* ErPt3 contact on 4H-SiC (000-1): ML-r2SCAN with HSE06 band edges (remark: this method failed a lab check; 4f levels left out) electron barrier height 1.17 eV
* Ti2Ga contact on Ga2AsSb (001): ML-r2SCAN with HSE06 band edges (remark: this method failed a lab check) electron barrier height 0.09 eV
* Zr3Ga2 contact on AlGaN2 (10-10): ML-r2SCAN with HSE06 band edges (remark: this method failed a lab check) electron barrier height 1.56 eV
* LaPd5 contact on GaSb (110): ML-r2SCAN with HSE06 band edges (remark: this method failed a lab check) electron barrier height 0.41 eV
* MoPt2Si3 contact on AlN (0001): ML-r2SCAN with HSE06 band edges (remark: this method failed a lab check) electron barrier height 2.83 eV
* Ti3Cu4 on 6H-SiC(000-1): ML-r2SCAN with HSE06 band edges (remark: this method failed a lab check) electron barrier height 0.88 eV
* ZrOs contact on ZnS (110): ML-r2SCAN with HSE06 band edges (remark: this method failed a lab check) electron barrier height 0.99 eV
* ScSb contact on AlN (10-10): ML-r2SCAN with HSE06 band edges (remark: this method failed a lab check) electron barrier height 2.37 eV
* HfCo contact on Si (111): ML-r2SCAN with HSE06 band edges (remark: this method failed a lab check) electron barrier height 0.37 eV
* Mo5Si3 contact on β-Ga2O3 (100): ML-r2SCAN with HSE06 band edges (remark: this method failed a lab check) electron barrier height 0.37 eV
* IrSn contact on AlGaN2 (10-10): ML-r2SCAN with HSE06 band edges (remark: this method failed a lab check) electron barrier height 2.21 eV
* NbIr contact on diamond (001): ML-r2SCAN with HSE06 band edges (remark: this method failed a lab check) electron barrier height 4.14 eV
* LaRh2 on Si(110): ML-r2SCAN with HSE06 band edges (remark: this method failed a lab check) electron barrier height 0.58 eV
* TiP contact on ZnO (0001): ML-r2SCAN with HSE06 band edges (remark: this method failed a lab check) electron barrier height -0.76 eV
* Mo2N on Ge(001): ML-r2SCAN with HSE06 band edges (remark: this method failed a lab check) electron barrier height 0.63 eV
* La2Sn5 contact on InP (001): ML-r2SCAN with HSE06 band edges (remark: this method failed a lab check) electron barrier height 0.09 eV